Machine-learning estimates, not calculations

Task: estimate the ML-r2SCAN+rVV10 result for PdCu3(111)/Pb(100).
Answer: work of separation (WoS) 1.94 J m-2